Rough figures, taken from calculations and perturbed at random.

The approximate r²SCAN value of the segregation energy (from the interior of Ge) for Sn in place of Ge at the interface of GaAs on Ge(110) (0.73×10¹⁴ per cm²) is -0.03 eV.
In the approximate HSE06 description of Ga in place of Al or In at the interface of In0.5Al0.5As on InP(001) (1.43×10¹⁴ per cm²), the partition energy (inside In0.5Al0.5As less inside InP) is 0.1 eV.
Property: hole barrier from the lower sheet into the upper; system: a bilayer with PtSeTe on top of ZrSSe (remark: unreliable, as it has next to no gap; this method failed a lab check: barrier for holes); approximate r2SCAN+rVV10 with HSE06 band edges value: about -1.62 eV.
If approximate r²SCAN is used for Mg in Ti at 900 K, the resulting free energy of segregation to grain boundaries is -0.2 eV.
In the approximate HSE06 description of Mg on Hf's site next to Sr on Hf's site in monoclinic HfO2 (P21/c) (remark: the host may rearrange around Mg_Hf–Sr_Hf(0); the host may rearrange around Sr_Hf(0)), the binding energy (positive if they attract) (between neutral defects) is 1.14 eV.
We consider Zn migration by the vacancy mechanism in Rh (Fm-3m, fcc, on Rh's site, paired with a vacancy of Rh), for which the approximate r²SCAN vacancy formation energy is about 1.87 eV.
Note that the approximate r²SCAN upper bound on the migration barrier (in all three dimensions) for Sb migration by the interstitial mechanism in InGaZnO4 (P2/m, ordered crystalline, charge +5) (remark: In r2SCAN a form with the displaced host atom further from the guest, or the host further rearranged, lies up to 0.8 eV below the lowest compact form; The lowest form's or the saddle's largest moves, in the smaller cell and then in HSE06, add up to over 0.8 Å, so HSE06's value is less sure) is about 2.87 eV.
We report the approximate r²SCAN metastable transition level above valence band (+2/+1) for Cl on Se's site next to interstitial H in zinc-blende ZnSe (F-43m) (remark: Cl_Se–H_i(+2) is lower with its parts further apart) as 0.90 eV.
At the approximate HSE06 level, the transition level above valence band (+5/+4) for the complex formed by a Si atom occupying an In lattice site and a C atom occupying an O lattice site (Si(In)–C(O)) in c-In₂O₃ (remark: C_O–Si_In(+5) has rearranged away from the named sites; C_O–Si_In(+5) may not be converged; C_O–Si_In(+4) has rearranged away from the named sites) is 2.34 eV.
Approximate HSE06 | the complex formed by a C atom occupying a N lattice site and a C atom occupying a N lattice site (C(N)–C(N)) in 2H-AlN | binding energy (positive if they attract) (between neutral defects) | 0.33 eV
The entry for the complex formed by a vacant Al site and a Ca atom occupying a La lattice site (Va(Al)–Ca(La)) in rhombohedral AlLaO₃ (remark: the host may rearrange around Ca_La–v_Al(0)) records the approximate HSE06 binding energy (positive if they attract) (between neutral defects) as 2.2 eV.
The approximate r²SCAN number for the unrelaxed work of separation of a-Al₂O₃ with a PtZr overlayer (remark: a learned potential made the glass) is about 2.6 J/m².
For the complex formed by a vacant C site and a P atom occupying a C lattice site (Va(C)–P(C)) in 4H-SiC, we find the approximate r²SCAN transition level above valence band (+1/-1) to be 1.7 eV.
For reference, the approximate r2SCAN+rVV10 with HSE06 band edges valence offset (film less substrate) for CaO₂ (001) on WO₃ (001) is about 1.53 eV.
The approximate r2SCAN+rVV10 with HSE06 band edges data give the electron barrier from the lower sheet into the upper for a bilayer with WSe₂ on top of SbI₃ as about 0.90 eV.
Density functional theory with approximate HSE06 puts the binding energy (positive if they attract) (Be_Ga(-1) + H_i(+1) → Be_Ga–H_i(0)) for the complex formed by a H interstitial and a Be atom occupying a Ga lattice site (Hᵢ–Be(Ga)) in wurtzite GaN at 1.84 eV.
